Learned estimates of DFT results for possibly hypothetical materials.

We ran ML-r2SCAN meta-GGA on a (010)-oriented surface of Ir2V3Ti3 (Pmm2) and found that its workfunction is 4.05 eV.

When Al2O2Se (Cmc21) is calculated with ML-r2SCAN meta-GGA, the static k value is 6.8.

We ran ML-r2SCAN with HSE06 band edges on Zr3Au on top of AlGaN2(000-1) (remark: this method failed a lab check) and found that its n-type Schottky barrier is 1.24 eV.

We ran ML-r2SCAN meta-GGA on Pt3La6Ge (P2_1/m) and found that its predicted energy gap is 0.00 eV.

When a (101)-oriented surface of Ru4BaO8 (I4/m) is calculated with ML-r2SCAN meta-GGA, the surface energy γ is 1.19 J/m2.

We ran ML-r2SCAN+rVV10 on Im-3m Fe(110) on Fm-3m PbSe(100) (remark: this method failed a lab check) and found that its W_sep is 1.92 J/m2.

When GaS(0001) grown on SiO2(001) [P4_12_12] is calculated with ML-r2SCAN+rVV10 with HSE06 band edges, the E_v(GaS) - E_v(SiO2) is 2.97 eV.

We ran ML-RPBE on a (011)-oriented surface of InLa3O6 (Pcca) and found that its E_ads(N) from RPBE is 1.90 eV.

We ran an ML model of a dielectric-dependent hybrid+SOC on NaTa0.75Sb0.25O3/LaAlO3 on NaTa0.5Sb0.5O3(001) (remark: this method failed a lab check) and found that its E_c(LaAlO3) - E_c(NaTa0.75Sb0.25O3) is 1.06 eV.

When the interface of GaAs with In0.3125Ga0.6875As0.3125P0.6875 on a (001) GaAs substrate is calculated with ML-HSE06+SOC (remark: this method failed a lab check), the E_c(In0.3125Ga0.6875As0.3125P0.6875) - E_c(GaAs) is 0.10 eV.

When amorphous Ta83H17 at 3.081 g/cm³ is calculated with ML-r2SCAN+rVV10 (remark: a learned potential made the glass), the formation energy is 0.38 eV per atom.

We ran ML-r2SCAN meta-GGA on Tc dissolved in Co (hcp) at 600 K and found that its grain boundary segregation free energy is -0.22 eV.